| crystal | symmetry | method | mean sound speed [km/s] |
|---|---|---|---|
| Mn9Hg3N4 | C2/m, no. 12 | ML-r²SCAN | 2.9 |
| Ru4PtGa5 | P4/mmm | ML-r²SCAN | 3.1 |